Machine-learning estimates, not calculations

crystal & space group & system & theory & remark & (+2/0) CTL above the VBM [eV] \\
\hline
monoclinic HfO2 & P21/c & interstitial H next to interstitial Li & surrogate HSE06 hybrid DFT & shallow levels aren't counted & 3.71 \\